- La$_{2}$MnPt$_{4}$Ge$_{3}$ (P4$_{2}$/mnm, #136): ML-r2SCAN largest local spin moment inside an integration sphere 4.0 μB
- BaVS$_{3}$ (barium vanadium sulfide) (Cmc2$_{1}$, #36): ML-r2SCAN largest local spin moment inside an integration sphere 0.8 μB
- Cr$_{2}$Ru$_{9}$Zn (P4/mmm, #123): ML-r2SCAN largest local spin moment inside an integration sphere 2.2 μB
- CrRhAu$_{2}$ (Ama2, #40): ML-r2SCAN largest local spin moment inside an integration sphere 3.4 μB
- Mn$_{2}$Fe$_{2}$Ni$_{3}$Rh$_{5}$ (Imma, #74): ML-r2SCAN largest local spin moment inside an integration sphere 3.7 μB
- N$_{2}$ReCo$_{2}$ (Immm, #71): ML-r2SCAN largest local spin moment inside an integration sphere 1.2 μB
- Sc$_{3}$Cu$_{3}$Sn$_{4}$ (I$\bar{4}$3d, #220): ML-r2SCAN largest local spin moment inside an integration sphere 0.2 μB
- Mg$_{2}$CrAl (Fm$\bar{3}$m, #225): ML-r2SCAN largest local spin moment inside an integration sphere 3.6 μB
- KMnAg$_{2}$Br$_{5}$ (P422, #89): ML-r²SCAN+U+rVV10 largest local spin moment inside an integration sphere 4.5 μB
- V$_{4}$Ni$_{5}$Pd$_{3}$Pt$_{18}$ (P4/mmm, #123): ML-r2SCAN largest local spin moment inside an integration sphere 1.0 μB
- MnPdTeO$_{6}$ (C2, #5): ML-r²SCAN+U largest local spin moment inside an integration sphere 4.1 μB
- Cr2RuAu (Pmm2): ML-r2SCAN largest local spin moment inside an integration sphere 2.9 μB
- Mn$_{6}$SnPd$_{3}$Au$_{2}$N$_{3}$ (P$\bar{3}$m1, #164): ML-r2SCAN largest local spin moment inside an integration sphere 3.6 μB
- Al$_{2}$Co$_{3}$AgIr$_{6}$ (P4/mmm, #123): ML-r2SCAN largest local spin moment inside an integration sphere 2.2 μB
- Mg$_{2}$VSn (P4/mmm, #123): ML-r2SCAN largest local spin moment inside an integration sphere 2.3 μB
- HfTaMo$_{14}$ (Cmmm, #65): ML-r2SCAN largest local spin moment inside an integration sphere 0.5 μB
- LiBa$_{4}$MnWTeO$_{12}$ (R3m, #160): ML-r²SCAN+U largest local spin moment inside an integration sphere 3.4 μB
- Nb$_{2}$MoSe$_{4}$O$_{2}$ (R3m, #160): ML-r²SCAN+rVV10 largest local spin moment inside an integration sphere 0.5 μB
- GdNbZn (P$\bar{6}$2m, #189): ML-r2SCAN largest local spin moment inside an integration sphere 7.1 μB
- MnRhAs$_{6}$ (C2/m, #12): ML-r2SCAN largest local spin moment inside an integration sphere 3.0 μB
- Ni$_{2}$Pd$_{3}$Zn (Cmmm, #65): ML-r2SCAN largest local spin moment inside an integration sphere 1.0 μB
- Mo$_{3}$AgGe$_{2}$ (P6/mmm, #191): ML-r2SCAN largest local spin moment inside an integration sphere 0.4 μB
- Zr$_{2}$MnGa$_{2}$ (P4/mbm, #127): ML-r2SCAN largest local spin moment inside an integration sphere 3.7 μB
- Nb2Mn3Ir (C2/m): ML-r2SCAN largest local spin moment inside an integration sphere 3.2 μB
- Mg$_{2}$FeSnS$_{4}$ (P2$_{1}$, #4): ML-r2SCAN largest local spin moment inside an integration sphere 3.2 μB
- Zr$_{2}$Ru$_{2}$Ga$_{3}$ (C2/m, #12): ML-r2SCAN largest local spin moment inside an integration sphere 0.3 μB
- CeCu4Ga8 (I4/mmm): ML-r2SCAN largest local spin moment inside an integration sphere 0.9 μB
- MnPt$_{8}$Al$_{2}$ (C2/m, #12): ML-r2SCAN largest local spin moment inside an integration sphere 4.0 μB
- PdCrVO$_{6}$ (P4$_{2}$nm, #102): ML-r²SCAN+U largest local spin moment inside an integration sphere 2.3 μB
- VCo6Al5 (P2/m): ML-r2SCAN largest local spin moment inside an integration sphere 1.0 μB
- YFeSi$_{3}$ (I4mm, #107): ML-r2SCAN largest local spin moment inside an integration sphere 0.6 μB
- YMnRhSn$_{2}$ (I$\bar{4}$m2, #119): ML-r2SCAN largest local spin moment inside an integration sphere 3.9 μB